The following values are all machine-learning estimates of the named functional's results, rather than calculations or measurements. Some random noise has been added.

If ML-estimated r2SCAN is used for the Bi(0001)/ZrO2(001) (baddeleyite type) stack with 9.3 atoms of oxygen per square nanometre between the layers (remark: not checked against measurements), the resulting work of separation (relaxed, with the impurity staying on whichever surface gives the lower energy) is 0.34 J/m2.
We report the ML-estimated r2SCAN+rVV10 work of separation (relaxed separated slabs minus the joined interface, per unit area, with the impurity on its preferred side) for Pb(111) on B-terminated aluminium diboride-structured VB2(0001) with 5.8e14 atoms/cm² of titanium where the two meet (remark: this method has passed no lab check, and failed one on pairs that react) as 2.49 J/m2.
Within the ML-estimated r2SCAN+rVV10 approximation, the work of separation after relaxation for the Co(0001)/Ga2O3(100) (β-gallia type) stack with sulfur at an areal density of 13.3 nm^-2 between the layers (remark: this method failed a lab check: a work of adhesion's change between two substrates) takes the value 0.5 J/m2.
In ML-estimated r2SCAN+rVV10, the impurity-modified work of separation associated with Sn(100) on Fe2P-structured Pd2Si(10-11) with oxygen at 0.79 monolayer coverage between them (remark: this method has passed no lab check, and failed one on pairs that react) is about 1.5 J/m2.
In the ML-estimated r2SCAN+rVV10 description of the Cu(111)/Sr-terminated cubic perovskite-structured SrMoO3(001) stack with 5.1e14 atoms/cm² of fluorine between the layers (remark: this method has passed no lab check, and failed one on pairs that react), the relaxed separation energy per unit area is 0.86 J/m2.
Next is RuAl(110) on ζ-Fe2N-structured W2C(111) with a sheet density of 6.8e14 nitrogen atoms per cm² between them (remark: this method has passed no lab check, and failed one on pairs that react), where ML-estimated r2SCAN+rVV10 puts the relaxed separation work at about 2.80 J/m2.
For the impurity-modified work of separation for CuPd(110) on rock salt-structured VN(001) with 1.2e15 chlorine atoms per square centimetre where the two meet (remark: not checked against measurements), the ML-estimated r2SCAN value is about 0.9 J/m2.
For the impurity-modified work of separation of CuZn(110) on rhombohedral MoB2-structured MoB2(01-12) with a sheet density of 3.7e14 phosphorus atoms per cm² trapped beneath the film (remark: this method has passed no lab check, and failed one on pairs that react), ML-estimated r2SCAN+rVV10 yields about 2.2 J/m2.
The ML-estimated r2SCAN+rVV10 value of the relaxed work of adhesion for a layer of Ag(111) on a substrate of Fe2P-structured Pd2Si(11-21) with an amount of carbon equivalent to 0.80 ML sandwiched between them (remark: this method has passed no lab check, and failed one on pairs that react) is 1.03 J/m2.
